## Hf3FeTh8 [Cm, monoclinic]
ML-DFT-r2SCAN results
transport spin polarization Pt: 1 %

## CaCo2NiGe2 [P-3m1, trigonal]
ML-DFT-r2SCAN results
transport spin polarization Pt: 41 %